Throughout this document, values are a machine-learned model's estimates of what the named functional would produce, not calculations or measurements. Some random noise has been added.

According to estimated r2SCAN+rVV10, the work of separation after relaxation for a layer of Ag(111) on a substrate of TiSi2(001) (C49 structure) with 10.5 atoms/nm² of H sandwiched between them (remark: this method has passed no lab check, and failed one on pairs that react) equals about 1.2 J/m².
Method: estimated r2SCAN; property: relaxed interfacial work of separation; structure: the interface between Y(0001) and rock salt-type MgO(001) containing 11.4 O atoms per square nanometre (remark: not checked against measurements); value: about 0.7 J/m2.
Here the relaxed work of separation for a layer of NiAl(110) on a substrate of C40-type VSi2(11-21) with S at an areal density of 7.6 nm^-2 sandwiched between them (remark: this method has passed no lab check, and failed one on pairs that react) is given by estimated r2SCAN+rVV10 as 0.79 J/m².
What does estimated r2SCAN+rVV10 give for the relaxed separation work of Nb(110) on Ta-ended TaN(0001) (tungsten carbide structure) with Mn impurities at 1.2e15 cm⁻² trapped beneath the film (remark: this method has passed no lab check, and failed one on pairs that react)? 4.6 J/m2.
Within estimated r2SCAN+rVV10, the relaxed separation work (lower of the values for leaving the impurity on the film or on the substrate) for a film of Cu(111) on rock salt-type ZrN(110) with P at 0.36 monolayer coverage at the interface (remark: this method has passed no lab check, and failed one on pairs that react) comes to 2.2 J/m2.
With exchange and correlation described by estimated r2SCAN, the relaxed work of separation for a film of W(110) on X2 oxyorthosilicate-type Y2SiO5(-111) with N at 0.64 monolayer coverage at the interface (remark: not checked against measurements) is 0.7 J/m².
If estimated r2SCAN+rVV10 is used for ZrO2(001) (baddeleyite structure) coated with Ni(111), with H at a dose of 8.7e14 cm^-2 at the boundary (remark: this method failed a lab check: a work of adhesion's change between two substrates), the resulting relaxed separation energy per unit area is 1.02 J/m2.
We consider Pb(001) on C40-type TaSi2(11-21) with Mg impurities at 9.6e14 cm⁻² trapped beneath the film (remark: this method has passed no lab check, and failed one on pairs that react), for which the estimated r2SCAN+rVV10 film-substrate work of separation (including relaxation, with the impurity remaining on the surface where it is more stable) is about 1.5 J/m2.
